largely disordered LaCr on top of a-ZrO$_{2}$, with 2 O/nm² at the interface
functional: ML-r²SCAN
remark: a learned potential made the glass
ideal work of separation with unrelaxed surfaces: 4.18 J m-2

ZnCa$_{3}$Br$_{8}$(111) slab in Pm$\bar{3}$m, #221
functional: ML-r²SCAN
surface energy σ: 0.13 J m-2

LaBi$_{3}$O$_{6}$(11$\bar{2}$0) slab in P6/m, #175
functional: ML-r²SCAN
surface energy σ: 0.25 J m-2

lanthanum gallium garnet in Ia$\bar{3}$d, #230, $\mathrm{C_{i}}$
functional: an ML model of the study of a defect (r2SCAN, against HSE06's band edges, with one trapped carrier's self-interaction removed)
remark: further charges may be stable
formation energy of the defect with the Fermi level at mid-gap, under growth conditions that favour it: 3.23 eV